Estimates, from a fitted model

Columns: ML-estimated highest phonon frequency [wavenumbers]; ML-estimated thermal conductivity λ [W/mK]; ML-estimated melting point [K]; ML-estimated Vickers hardness [gigapascals]
CaIr₀.₄₃Rh₀.₅₇O₃ | 672 3.17 1696 10.7
Mn₃Ca₄Si₃O₁₅ | 913 4.57 1770 10.3
RuTbO₃ | 635 3.78 1961 13.0
Ba₀.₈₆Eu₀.₁₄B₆ (space group Pm3̄m, No. 221) | 1174 17.8 2597 28.1
Rb4ZnP2 (space group R-3m) | 398 1.16 927 1.13
Ba₂YTa₀.₀₂Nb₀.₉₈O₆ | 809 3.18 2717 7.2
Nb₅C₄I | 704 22.4 2572 8.8
ZrP₁₂ | 528 4.42 1058 5.5